Learned estimates of DFT results for possibly hypothetical materials.

We ran ML-r2SCAN on CuZr3 [Pm-3n, no. 223] and found that its Young's modulus is 105 GPa.